Estimated by a model fitted to DFT

{"compound": "monoclinic HfO2", "system": "one P atom in place of a host Hf atom paired with a single Si atom replacing O at nearest-neighbour distance", "method": "ML-predicted HSE06", "association energy for P_Hf(+1) + Si_O(-2) → P_Hf–Si_O(-1) [eV]": 3.17}
{"compound": "4H-SiC", "space_group": "P63mc", "system": "complex of the Sc-on-Si substitution and substitutional O on the C site at nearest-neighbour separation", "method": "surrogate HSE06", "binding energy (Fermi level at the conduction band's bottom) [eV]": 1.57}
{"compound": "zinc-blende GaAs", "space_group": "F-43m", "system": "La_Ga-La_Ga complex", "method": "ML-predicted HSE06", "fixed-charge binding energy (q = 0) [eV]": -0.07}
{"compound": "alpha-quartz SiO2", "system": "nearest-neighbour configuration of Y on the Si sublattice and an empty O lattice site", "method": "ML-HSE06", "fixed-charge binding energy for Y_Si(0) + v_O(+2) → Y_Si–v_O(+2) [eV]": 3.01}
{"compound": "C", "space_group": "Fd-3m", "system": "Cr_i defect paired with one Na atom in an interstitial position at nearest-neighbour distance", "method": "estimated HSE06", "binding energy (positive if they attract) (between neutral defects) [eV]": 3.03}
{"compound": "β-Ga2O3", "system": "C substituting for Ga next to a Ga interstitial", "method": "ML-estimated HSE06", "binding energy for E_F pinned at the conduction band's bottom [eV]": 3.3}
{"compound": "bulk hexagonal BN", "system": "Si on B's site next to interstitial C", "method": "surrogate HSE06", "binding energy associated with Si_B(0) + C_i(-1) → Si_B–C_i(-1) [eV]": 3.15}
{"compound": "alpha-Al2O3", "space_group": "R-3c", "system": "iron substituting for aluminum paired with an iron atom occupying an aluminum site", "method": "ML-predicted HSE06", "binding energy (positive if they attract) (Fe_Al(0) + Fe_Al(+1) → Fe_Al–Fe_Al(+1)) [eV]": 0.25}
{"compound": "wurtzite GaN", "system": "V_Ga-V_Ga complex", "method": "ML-HSE06", "binding energy (positive if they attract) (v_Ga(-2) + v_Ga(-1) → v_Ga–v_Ga(-3)) [eV]": 0.09}
{"compound": "monoclinic ZrO2", "system": "Ag on Zr's site next to interstitial N", "method": "ML-HSE06", "complex binding energy with E_F at the conduction band's bottom [eV]": -0.84}
{"compound": "β-Si3N4", "space_group": "P63/m", "system": "Hf on Si's site next to interstitial K", "method": "ML-estimated HSE06", "pair binding energy (Hf_Si(-1) + K_i(+1) → Hf_Si–K_i(0)) [eV]": 1.02}
{"compound": "wurtzite AlN", "space_group": "P63mc", "system": "La_Al-V_N complex", "method": "ML-estimated HSE06", "binding energy of the pair in charge state 0 [eV]": 1.79}
{"compound": "diamond-cubic Ge", "system": "silicon atom occupying a germanium site paired with tellurium replacing a germanium atom", "method": "estimated HSE06", "equilibrium binding energy at the valence band's top [eV]": -0.08}
{"compound": "HfZrO4", "space_group": "Pc", "system": "yttrium substituting for hafnium next to substitutional zinc on the hafnium sublattice, an ordered alloy", "method": "estimated HSE06", "Fermi-level-dependent binding energy at the conduction band's bottom [eV]": -0.35}
{"compound": "diamond cubic Si", "system": "nearest-neighbor pair of interstitial chromium and nitrogen on the silicon site", "method": "surrogate HSE06", "complex binding energy for total charge 0 [eV]": 1.89}
{"compound": "wurtzite ZnO", "space_group": "P63mc", "system": "Sc-on-Zn substitution next to the Ga_Zn substitutional defect", "method": "ML-HSE06", "fixed-charge binding energy for Ga_Zn(+1) + Sc_Zn(+1) → Ga_Zn–Sc_Zn(+2) [eV]": -0.46}
{"compound": "quartz-type GeO2", "system": "nearest-neighbor pair of molybdenum substituting for germanium and lanthanum in place of one germanium atom", "method": "estimated HSE06", "binding energy for La_Ge(-1) + Mo_Ge(0) → La_Ge–Mo_Ge(-1) [eV]": 0.36}